Output of a DFT surrogate for materials that may not exist

[ML-r2SCAN] MgZrMoO6 [#149]: electronic permittivity by r2SCAN = 5.07
[ML-r2SCAN] Y4Ta12O35S [Cm]: electronic permittivity = 4.96
[ML-HSE06] Sc2TiO5 [P1]: electronic permittivity = 4.16
[ML-r2SCAN] LiSbSe2 [#227]: electronic permittivity by r2SCAN = 12.1
[ML-r2SCAN] Be4B6O12S [I-43m]: electronic permittivity by r2SCAN = 3.03
[ML-HSE06] Na2MnNpSe4 [#15]: electronic permittivity = 6.13
[ML-r2SCAN] Cs2Nd5BiP8O30 [#9]: electronic permittivity by r2SCAN = 3.03
[ML-r2SCAN] MnCrNbO6 [#102]: electronic permittivity = 7.80
[ML-HSEsol] ordered Mg0.8Cd0.2Se [#156]: electronic permittivity = 4.56
[ML-r2SCAN] FrCuZrS3 [#63]: electronic permittivity by r2SCAN = 7.27
[ML-HSE06, on the structure from r2SCAN] Ba2Mo3O8 [P-1]: electronic permittivity in HSE06 = 4.67
[ML-HSE06] monoclinic Ba2BiTaO6: electronic permittivity = 4.83